Estimates from a network trained on simulations for real and hypothetical materials:

ML-r²SCAN run on Ge2LaNiRh (space group #119) finished: atomic volume = 18 Å³ per atom
ML-r2SCAN+rVV10 run on amorphous Al60Te32Si8 oxide (remark: a learned potential made the glass) finished: mean bond length ⟨d⟩ = 1.83 Å
ML-r²SCAN run on CsIr4Si4Th (space group #12) finished: phonon band center = 201 1/cm
ML-r²SCAN run on LaRhF6 (space group Fm-3m) finished: stiffness matrix element C12 = 23 GPa